Surrogate-model predictions for possibly hypothetical materials (not calculations).

| compound | method | remark | work of separation [J/m²] |
|---|---|---|---|
| Ba₃SnO (100) [Pm3̄m] deposited on Pb (111) [Fm3̄m], coincidence cell 2 | ML-r2SCAN+rVV10 | this method failed a lab check | 1.14 |